# Machine-learning estimates for real and hypothetical materials (not calculations)

1. Pd2CoP [Amm2]: ML-r2SCAN plasma frequency ωp 2.73 eV
2. tetragonal AlCuS₂ [I4̄2d], nitrogen substituting for sulfur: ML-HSE06 (remark: further charges may be stable) (-1/0) acceptor level above the valence band 0.75 eV